# Surrogate-model predictions for possibly hypothetical materials (not first-principles results)

When ScCoCuMg (space group P-31m) is calculated with ML-r2SCAN, the plasmonic quality −ε1/ε2 at 633 nm is 0.38.